tetragonal Y5Sn2As (I4/mcm, tetragonal) was studied in ML-r²SCAN, where its bulk modulus B equals 64 GPa.
Within an ML model of a dielectric-dependent hybrid + spin-orbit coupling, KxAg1−xNbO3 (x = 0.5)/LaScO3 on SrHfO3(001) (remark: this method failed a lab check) is found to have a conduction band step from the first layer to the second layer of 3.0 eV.
rhombohedral Cu2VTe2 (R-3m, rhombohedral) was studied in ML-r²SCAN+rVV10, where its bulk modulus B equals 75 GPa.
Within ML-r²SCAN, Ta63WN64 (Fmmm) is found to have a resistivity ρ at 300 K of 40 μΩ-cm.
a-SiO2/a-HfO2 (oxide layer: 75% Ta + 25% Tm) was studied in ML-r²SCAN (remark: a learned potential made the glass; this method failed a lab check; the HfO2 is largely crystalline), where its Vt shift equals -0.09 V.
Within ML-r²SCAN+rVV10, the 1L SnSe2/Ca2N interface is found to have an unrelaxed interfacial cleavage energy of 2.7 J m-2.
Mn on Sb's site in Ta2Sb3PO15 (P4/n) was studied in ML-r²SCAN+rVV10 with HSE06 band edges (remark: further charges may be stable), where its donor level (0/+1) above Ev equals 0.8 eV.
rhombohedral SrCuP2O7 (R3c, rhombohedral) was studied in ML-r²SCAN (remark: without LO-TO splitting), where its maximum zone-center phonon frequency (no LO-TO splitting) equals 1197 1/cm.
Within an ML model of the study of a defect (r²SCAN, against HSE06's band edges), interstitial Cu in Ta3N5 (Cmcm) (remark: further charges may be stable) is found to have a defect formation enthalpy at mid-gap EF under the growth conditions most favourable to the defect of 0.4 eV.
Within ML-r²SCAN, cubic Zn(ClO3)2 (Pa-3, cubic) is found to have a low-frequency dielectric constant of 6.3.
Sc2NiGe5 (C2221) was studied in ML-r²SCAN, where its resistivity ρ at 300 K equals 29 μΩ-cm.
a-(BaO)0.7(TiO2)0.3 was studied in ML-r²SCAN with HSE06's shift (remark: a learned potential made the glass; this method failed a lab check), where its estimated E_Tauc equals 4.5 eV.
Within ML-r²SCAN, the orthorhombic Li3CaCuN2 (101) surface (Imma, orthorhombic) is found to have an ionization energy of 2.3 eV.
The (11-2) surface of TaNb3VCoO14 (C2/c) (from the bulk band edges) was studied in ML-r²SCAN+U, where its ionization energy equals 8.0 eV.
Zinc on the magnesium site in tetragonal MgGaAlS4 (P4/mmm, tetragonal) was studied in ML-r²SCAN (remark: further charges may be stable), where its acceptor level (−1/0) above Ev equals 2.7 eV.
cubic Si2AuC (F-43m, cubic) was studied in ML-r²SCAN, where its low-frequency dielectric constant equals 19.
Chromium on the gallium site in cubic ordered In0.875Ga0.125Sb (F-43m, cubic) was studied in an ML model of the study of a defect (r²SCAN+rVV10, against HSE06's band edges) (remark: further charges may be stable), where its defect formation enthalpy at mid-gap EF under the growth conditions most favourable to the defect equals 1.3 eV.
orthorhombic Rb2Pa2PuTe6 (Pmmn, orthorhombic) was studied in ML-r²SCAN+rVV10, where its ΔHf equals -1.3 eV/atom.
Within ML-r²SCAN, Sr6In7Cu6Ni3 (I4/m) is found to have an estimated E_gap of 0.0 eV.
A vacant oxygen site in monoclinic Li4Ru2I3Cl9O36 (P21, monoclinic) was studied in ML-r²SCAN with HSE06 band edges (remark: further charges may be stable), where its donor level (0/+1) above Ev equals 0.9 eV.
Within ML-r²SCAN+rVV10, the 1L h-BN/NbS2 interface is found to have an unrelaxed interfacial cleavage energy of 0.3 J m-2.
Within ML-r²SCAN, tetragonal LiPd2In4 (P4/mmm, tetragonal) is found to have an estimated E_gap of 0.0 eV.
monoclinic BeTa2SiC4 (Pc, monoclinic) was studied in ML-HSE06 with spin-orbit coupling where it matters, over all directions, where its conduction-band effective mass equals 0.5 mₑ.
Within ML-r²SCAN+rVV10, orthorhombic BaLaNaTe3 (Pnma, orthorhombic) (remark: without LO-TO splitting) is found to have a maximum zone-center phonon frequency (no LO-TO splitting) of 179 1/cm.